Rough figures, taken from calculations and perturbed at random

approximate HSE06 predicts that a strontium dopant on a hafnium site complexed with a zirconium dopant on a hafnium site (Sr_Hf–Zr_Hf) in baddeleyite-type HfO2 has a (0/−) acceptor level below the conduction band of 4.6 eV.
approximate HSE06 gives F on O's site next to La on Hf's site in HfZrO4 (space group Pc) (an ordered alloy) a (+/0) donor level below the conduction band of 5.18 eV.
approximate HSE06 predicts that Ga on Mg's site next to N on O's site in MgO (space group Fm-3m) has a (2+/+) double donor level below the conduction band of 6.89 eV.
approximate HSE06 gives Ge on Al's site in α-Al2O3 (space group R-3c) (remark: some electrons of Ge_Al(-3) may be the host's own) a (−/3−) transition level below the conduction band of 0.06 eV.
approximate HSE06 gives a nitrogen dopant on an oxygen site complexed with a titanium dopant on a hafnium site (N_O–Ti_Hf) in hafnon (HfSiO4) a (3+/2+) triple donor level below the conduction band of 5.74 eV.